Properties predicted by machine learning for materials that may not exist.

gold mercury gallium selenide (AuHg2GaSe4) (space group I-42m, tetragonal) / ML-HSE06 / birefringence: 0.075
BaYNiO4 (space group P4/nmm) / ML-r2SCAN / size of the spin polarisation at Fermi level: 96.1 %